Machine-learning estimates, not calculations

Crystal	Space group	System	Functional	Remark	Result
wurtzite GaN	P63mc	W on Ga's site next to interstitial K	surrogate HSE06	shallow levels aren't counted	transition level above valence band (+2/+1) 2.34 eV
zincite (ZnO)	-	defect pair of manganese at an interstitial site and a chlorine dopant on an oxygen site (Mn_i–Cl_O)	ML-predicted HSE06	shallow levels aren't counted	transition level above valence band (+2/+1) 1.52 eV
α-Al2O3	-	defect pair of a magnesium dopant on an aluminum site and an arsenic dopant on an aluminum site (MgAl–AsAl)	ML-HSE06	shallow levels aren't counted	transition level above valence band (-1/-3) 6.39 eV
wurtzite AlN	P63mc	vacancy of Al next to interstitial Na	ML-HSE06	shallow levels aren't counted	transition level above valence band (0/-1) 1.68 eV
o-HfO2	Pca2_1	defect pair of carbon at an interstitial site and a tin dopant on a hafnium site (C_i–Sn_Hf)	ML-HSE06	shallow levels aren't counted	transition level above valence band (0/-2) 3.72 eV
beta-Ga2O3	C2/m	defect pair of a zirconium dopant on a gallium site and a sodium dopant on a gallium site (ZrGa–NaGa)	ML-predicted HSE06	shallow levels aren't counted	transition level above valence band (+2/+1) 0.29 eV
cubic diamond (C)	-	defect pair of hydrogen at an interstitial site and substitutional boron (H_i–B_C)	estimated HSE06	shallow levels aren't counted	transition level above valence band (-1/-2) 5.05 eV
baddeleyite (ZrO2)	-	defect pair of a lanthanum dopant on a zirconium site and a barium dopant on a zirconium site (LaZr–BaZr)	ML-HSE06	shallow levels aren't counted	transition level above valence band (-1/-3) 1.87 eV
bixbyite In2O3	Ia-3	defect pair of vanadium at an interstitial site and a tantalum dopant on an indium site	estimated HSE06	shallow levels aren't counted	transition level above valence band (+5/+4) 1.6 eV
cubic Sc2O3	Ia-3	P on O's site next to Ta on Sc's site	ML-predicted HSE06	shallow levels aren't counted	transition level above valence band (+3/+1) 2.02 eV
4H-SiC	-	defect pair of a vanadium dopant on a silicon site and a gallium dopant on a silicon site	estimated HSE06	shallow levels aren't counted	transition level above valence band (-1/-2) 2.56 eV